Surrogate-model predictions

Task: estimate the ML-predicted r2SCAN result for migration of interstitial palladium in HfO2 (Pca21) (polar orthorhombic, charge +2).
Answer: activation energy for migration 2.23 eV